crystal; symmetry; case; method; remark; result
monoclinic Sn5SbBr2O2F7; Cm; -; ML-DFT-r2SCAN; -; static dielectric constant 22
samarium contact on 4H-SiC(000-1); -; -; ML-r2SCAN with HSE06 band edges; "this method failed a lab check; 4f levels left out"; electron barrier 2.2 eV
rhombohedral ordered W0.0625Mo1.9375O3; R3; neutral O vacancy defect (VO), μ_O at the O-rich limit; ML-DFT-r2SCAN; -; formation energy 4.7 eV
amorphous Sb21As13Ge8Zr58; -; -; ML-r2SCAN with HSE06's shift; "a learned potential made the glass; this method failed a lab check"; estimated Tauc gap 2.5 eV
tetragonal Mn2Pt (0 0 1); P4/mmm; -; ML-DFT-r2SCAN; -; work function 4.0 eV
Ba6TiMn3Cr2S18; R-3m; -; ML-DFT-HSE06; -; estimated band gap 0.0 eV
monoclinic Sc36Te6Rh3Se13; C2/m; -; ML-DFT-r2SCAN; -; plasma frequency 1.4 eV
monoclinic PaVS4I2; P2_1/c; -; ML-DFT-HSE06; -; estimated band gap 1.4 eV
film of antimony(0001) on hafnium silicate (100); -; -; ML-r2SCAN+rVV10 with HSE06 band edges; -; electron barrier 2.7 eV
ZrCu2; Fd-3m; -; ML-DFT-r2SCAN; -; formation energy -0.1 eV/atom
tetragonal ordered Na0.5Li1.5CdGeO4; I4/mcm; -; ML-DFT-r2SCAN; -; electronic permittivity 3.4
tetragonal Sr3Zr2O7; I4/mmm; neutral O vacancy defect (VO), μ_O at the O-rich limit; ML-DFT-r2SCAN; -; formation energy 6.5 eV
monoclinic Mg2Ta2O7 (0 2 1); C2/m; from the bulk band edges; ML-DFT-HSE06; -; ionization potential 9.4 eV
rhombohedral CdSiO3; R-3c; -; ML-DFT-r2SCAN; -; electron effective mass 0.3 m_e
rhombohedral Ba2Pd2Zn (0001); R-3m; -; ML-r2SCAN+rVV10; -; work function 2.6 eV
Ga0.45Mg0.27Sn0.15W0.13O1.64 glass; -; -; ML-r2SCAN+rVV10; a learned potential made the glass; Young's modulus 102 GPa
orthorhombic Ca2Ir2Cu; Immm; -; ML-DFT-r2SCAN; -; shear modulus 43 GPa
monoclinic In4PH4I5; P2; -; ML-r2SCAN+rVV10; -; electron effective mass 0.4 m_e
RaPbZn2F8; I-4; at 300 K; ML-DFT-r2SCAN; -; isotopically pure lattice thermal conductivity 0.8 W/(m K)
rhombohedral K3Na9BiNb3O16; R3m; -; ML-DFT-r2SCAN; -; hole mass 13 m_e
Ga0.58As0.27Ge0.15 glass; -; -; ML-DFT-HSE06; a learned potential made the glass; estimated gap without tail states 1.9 eV
Hf0.5La0.33Ca0.17O1.66 glass; -; -; ML-r2SCAN+rVV10; a learned potential made the glass; Young's modulus 103 GPa
Fm-3m Pt(111) on Fm-3m Rb2Se(111); -; -; ML-r2SCAN+rVV10 with HSE06 band edges; this method failed a lab check; electron barrier 1.1 eV
orthorhombic MnCu3; Cmmm; -; ML-DFT-r2SCAN; -; plasma frequency 5.8 eV